# Estimates from a network trained on simulations for real and hypothetical materials

When Ge3Co3BP2 (P-62m) is calculated with ML-r2SCAN, the predicted band gap is 0.0 eV.